Rough figures, taken from calculations and perturbed at random

approximate HSE06 run on polar orthorhombic HfO2, nearest-neighbour configuration of one N atom in place of a host O atom and Al occupying one Hf site finished: energy released by the reaction Al_Hf(-1) + N_O(-1) → Al_Hf–N_O(-2) = -0.24 eV